Surrogate-model predictions

Compound & Symmetry & Case & Theory & Remark & Result \\
\hline
zinc-blende InP & F-43m & complex formed by interstitial carbon and a missing phosphorus atom (C_{i}–v_{P}) & estimated HSE06 hybrid DFT & shallow levels aren't counted & (+/0) donor level above the valence band 1 eV \\
zinc-blende AlAs & - & complex formed by interstitial hydrogen and aluminum-site sodium (H_{i}–Na_{Al}) & ML-predicted HSE06 hybrid DFT & shallow levels aren't counted & (0/−) acceptor level above the valence band 0.41 eV \\
monoclinic ZrO2 & P2_1/c & complex formed by a missing zirconium atom and zirconium-site zinc (v_{Zr}–Zn_{Zr}) & ML-HSE06 hybrid DFT & shallow levels aren't counted & (2−/4−) transition level above the valence band 2.32 eV \\
4H-SiC & - & complex formed by carbon-site oxygen and carbon-site magnesium (O_{C}–Mg_{C}) & ML-HSE06 hybrid DFT & shallow levels aren't counted & (0/2−) transition level above the valence band 2.86 eV \\
ordered Hf0.5Zr0.5O2 & Pc & complex formed by zirconium-site iron and hafnium-site carbon (Fe_{Zr}–C_{Hf}), compositionally ordered alloy & surrogate HSE06 hybrid DFT & shallow levels aren't counted & (−/2−) double acceptor level above the valence band 3.12 eV \\
B4 ZnO & - & complex formed by zinc-site manganese and zinc-site carbon (Mn_{Zn}–C_{Zn}) & ML-estimated HSE06 hybrid DFT & shallow levels aren't counted & (+/0) donor level above the valence band 2.34 eV \\
zinc-blende ZnS & F-43m & complex formed by interstitial cobalt and zinc-site calcium (Co_{i}–Ca_{Zn}) & ML-estimated HSE06 hybrid DFT & shallow levels aren't counted & (+/0) donor level above the valence band 3.09 eV \\
cubic GaP & - & complex formed by gallium-site strontium and gallium-site cadmium (Sr_{Ga}–Cd_{Ga}) & surrogate HSE06 hybrid DFT & shallow levels aren't counted & (+/0) donor level above the valence band 0.02 eV \\
HfSiO4 & I41/amd & In on Si's site next to Mg on Si's site & ML-HSE06 hybrid DFT & shallow levels aren't counted & (−/2−) double acceptor level above the valence band 2.02 eV \\
InGaZnO4 & P2/m & Be on Ga's site next to W on In's site, an ordered alloy & ML-predicted HSE06 hybrid DFT & shallow levels aren't counted & (+/0) donor level above the valence band 2.96 eV \\
cubic BAs & - & complex formed by boron-site rhenium and boron-site hafnium (Re_{B}–Hf_{B}) & ML-predicted HSE06 hybrid DFT & shallow levels aren't counted & (+/0) donor level above the valence band 1.74 eV \\
theta-Al2O3 & C2/m & As on O's site next to Be on Al's site & ML-predicted HSE06 hybrid DFT & shallow levels aren't counted & (0/−) acceptor level above the valence band 3.25 eV \\
cubic In2O3 & - & complex formed by interstitial lithium and indium-site sodium (Li_{i}–Na_{In}) & ML-predicted HSE06 hybrid DFT & shallow levels aren't counted & (+/0) donor level above the valence band 0.5 eV \\
Ge-I & - & complex formed by interstitial potassium and substitutional bismuth (K_{i}–Bi_{Ge}) & surrogate HSE06 hybrid DFT & shallow levels aren't counted & (2+/0) transition level above the valence band 0.62 eV \\
α-quartz SiO2 & - & complex formed by interstitial copper and a missing silicon atom (Cu_{i}–v_{Si}) & ML-estimated HSE06 hybrid DFT & shallow levels aren't counted & (+/0) donor level above the valence band 2.57 eV \\
wurtzite GaN & - & complex formed by the nitrogen self-interstitial and the gallium self-interstitial (N_{i}–Ga_{i}) & ML-predicted HSE06 hybrid DFT & shallow levels aren't counted & (3+/2+) triple donor level above the valence band 0.34 eV \\